Properties predicted by machine learning for real and hypothetical materials (not simulated directly)

[ML-r2SCAN meta-GGA] ScTaIr2Sb2 (Pmn21): largest longitudinal d = 2.3 pC/N
[ML-r2SCAN+U and HSE06] CaAgCrMoO6 (Pc): largest longitudinal d = 3.2 pC/N